Estimates for ideal, clean interfaces

ML-predicted r2SCAN+rVV10 run on MAX-phase Ti2AlN(0001) grown on tetragonal CuBSe2(101) (remark: this method failed a lab check: work of separation) finished: work of separation W_sep = 2.96 J/m2
ML-predicted r2SCAN+rVV10 run on fcc Pd(100) grown on mullite-type Bi2Al4O9(001) (remark: this method failed a lab check: work of separation) finished: work of separation W_sep = 0.95 J/m2
ML-predicted r2SCAN+rVV10 run on B20 PdGa(110) grown on trigonal GeO2(10-11) (remark: this method failed a lab check: work of separation) finished: work of separation W_sep = 1.75 J/m2
ML-predicted r2SCAN+rVV10 run on rhombohedral Sb(0001) grown on rhombohedral MoB2(01-12) finished: work of separation W_sep = 1.41 J/m2